Values estimated by a neural network for real and hypothetical materials (not simulated directly)

Cs2KYH6 [P21/c] / ML-DFT-r2SCAN / effective mass (holes): 2.49 mₑ
Er2O2(SeO4) [I4_1/acd, #142] / ML-r2SCAN+rVV10 / effective mass (holes): 2.23 mₑ
Sr2HfSn4Se5S3 [R-3m, #166] / ML-r2SCAN+rVV10 / effective mass (holes): 0.321 mₑ
KPbFe2I4 [P2/m, #10] / ML-r2SCAN+rVV10 / effective mass (holes): 2.17 mₑ
Gd2Al2CrMoO12 [Cm, #8] / ML-r2SCAN+U / effective mass (holes): 3.9 mₑ
Tl2CaNiBr6 [R-3, #148] / ML-r2SCAN+U+rVV10 / effective mass (holes): 2.06 mₑ
La4Gd2Ge3Cl6 [Cc, #9] / ML-r2SCAN+rVV10 / effective mass (holes): 1.38 mₑ
BaNi3Sn3O13 [P43] / ML-DFT-r2SCAN / effective mass (holes): 8.0 mₑ